Values estimated by a neural network for known or invented materials (not calculations).

We ran ML-r2SCAN with HSE06's shift on amorphous 68.2Nb2O5·18.7Al2O3·13.1SrO (remark: a learned potential made the glass; this method failed a lab check) and found that its predicted Tauc gap is 4.29 eV. When amorphous Si30Te28Se42 is calculated with ML-r2SCAN with HSE06's shift (remark: a learned potential made the glass; this method failed a lab check), the predicted Tauc gap is 1.65 eV. When amorphous 74ZrO2·26TiO2 is calculated with ML-r2SCAN with HSE06's shift (remark: a learned potential made the glass; this method failed a lab check), the predicted Tauc gap is 4.38 eV. We ran ML-r2SCAN with HSE06's shift on amorphous As21Te79 (remark: a learned potential made the glass; this method failed a lab check) and found that its predicted Tauc gap is 0.59 eV. When amorphous Ge30As21Se24S25 is calculated with ML-r2SCAN with HSE06's shift (remark: a learned potential made the glass; this method failed a lab check), the predicted Tauc gap is 1.37 eV. When amorphous Co90Zn10 oxide is calculated with ML-r2SCAN with HSE06's shift (remark: a learned potential made the glass; this method failed a lab check), the predicted Tauc gap is 3.60 eV. When amorphous 73.5HfO2·24.5SiO2·2La2O3 is calculated with ML-r2SCAN with HSE06's shift (remark: a learned potential made the glass; this method failed a lab check), the predicted Tauc gap is 5.71 eV. We ran ML-r2SCAN with HSE06's shift on amorphous Zn0.41B0.32Hf0.27O0.572N0.572 (remark: a learned potential made the glass; this method failed a lab check) and found that its predicted Tauc gap is 3.43 eV. We ran ML-r2SCAN with HSE06's shift on amorphous Al83Ag12Hf5 oxide (remark: a learned potential made the glass; this method failed a lab check) and found that its predicted Tauc gap is 4.78 eV. When amorphous Zr68Sc22Al10 oxynitride with 50% N is calculated with ML-r2SCAN with HSE06's shift (remark: a learned potential made the glass; this method failed a lab check), the predicted Tauc gap is 3.11 eV. We ran ML-r2SCAN with HSE06's shift on amorphous Si96Cu4 oxide (remark: a learned potential made the glass; this method failed a lab check) and found that its predicted Tauc gap is 6.41 eV. When amorphous Si67B21Ca6Zr6 oxide is calculated with ML-r2SCAN with HSE06's shift (remark: a learned potential made the glass; this method failed a lab check), the predicted Tauc gap is 6.27 eV. We ran ML-r2SCAN with HSE06's shift on amorphous 43.5TiO2·38.8SiO2·17.6Al2O3 (remark: a learned potential made the glass; this method failed a lab check) and found that its predicted Tauc gap is 4.41 eV. We ran ML-r2SCAN with HSE06's shift on amorphous 41.8Nb2O5·32.6SiO2·25.5HfO2 (remark: a learned potential made the glass; this method failed a lab check) and found that its predicted Tauc gap is 4.37 eV. When amorphous 62ZrO2·38PbO is calculated with ML-r2SCAN with HSE06's shift (remark: a learned potential made the glass; this method failed a lab check), the predicted Tauc gap is 3.43 eV. We ran ML-r2SCAN with HSE06's shift on amorphous Hf0.54Zr0.32La0.14O0.772N0.772 (remark: a learned potential made the glass; this method failed a lab check) and found that its predicted Tauc gap is 3.11 eV.